Machine-learning estimates for real and hypothetical materials (not calculations)

ZnTe/In₀.₆₈₇₅Ga₀.₃₁₂₅As₀.₄₃₇₅Sb₀.₅₆₂₅ heterojunction, coherently strained to (001)-oriented ZnTe
functional: ML-HSE06 + SOC
remark: this method failed a lab check
conduction band offset (In₀.₆₈₇₅Ga₀.₃₁₂₅As₀.₄₃₇₅Sb₀.₅₆₂₅ relative to ZnTe): -1.22 eV